Estimated by a model fitted to DFT

Ir(111) on CaTiO3(100) (orthorhombic perovskite structure)
functional: estimated r²SCAN+rVV10
remark: this method failed a lab check: a work of adhesion's change between two substrates
work of separation: 1.06 J/m²